Read every value below as a machine-learned estimate of what the stated method would give, not as a calculation or measurement. Some random noise has been added.

Next is Ir(001)/TiO2-ended BaTiO3(001) (cubic perovskite structure) with C at an areal density of 9.5 nm^-2 between film and substrate (remark: not checked against measurements), where estimated r2SCAN puts the relaxed interfacial work of separation at 1.13 J/m².
[estimated HSE06] The interstitial trapping energy for interstitial Li trapped by a vacancy decorated with one Sb on adjacent substitutional sites in silicon (remark: all defects neutral) is about 1.32 eV.
The estimated r2SCAN data give the dopant segregation energy for Sb occupying one Si site at the interface of Ag on Si(110) (remark: an idealized interface) as -1.1 eV.
Based on estimated HSE06, the binding energy (separated minus paired, all defects neutral) for the first-neighbour pair formed by one Ni atom in place of a host Zn atom and the Cr_i defect in ZnS (F-43m) is estimated at 2.33 eV.
The predicted segregation energy per dopant atom for the W_i defect placed at the Be5Au-on-Si(110) interface (remark: an idealized interface), using estimated r2SCAN, is -1.91 eV.
For an extra Ru atom between lattice sites and P occupying one Si site on neighbouring sites in orthorhombic Si2N2O, the pair stabilization energy (energy saved by combining two neutral defects into a neutral complex) at the estimated HSE06 level of theory is 1.74 eV.
For Sn substituting for Si at the interface between LaZn and Si(001) (remark: an idealized interface), the segregation energy per atom (most stable interface position minus a position inside the semiconductor) expected from estimated r2SCAN is -1.0 eV.
The entry for the 1NN complex of a single Ag atom replacing In with a vacancy on the Zn sublattice in InGaZnO4 (P2/m) records the estimated HSE06 neutral complex binding energy as 0.7 eV.
The table lists the estimated HSE06 pair binding energy for Mn substituting for Te directly beside Nb on the Te sublattice in monolayer MoTe2 (remark: all defects neutral) as about 1.2 eV.
Estimated pair stabilization energy (energy saved by combining two neutral defects into a neutral complex) for the 1NN complex of one Ta atom in place of a host W atom with the Sr-on-W substitution in monolayer WSe2 (estimated HSE06): 0.6 eV.
For a system consisting of a complex of one La atom in place of a host Si atom and Pd on the Si sublattice at nearest-neighbour separation in Si, the estimated HSE06 pair binding energy (energy of the isolated neutral defects minus that of the neutral pair) is 2.58 eV.
The relaxed interfacial work of separation for Au(001)/W2B(101) (CuAl2 structure) with a sheet density of 1.0e15 B atoms per cm² between film and substrate (remark: this method has passed no lab check, and failed one on pairs that react), according to estimated r2SCAN+rVV10, is 2.78 J/m2.
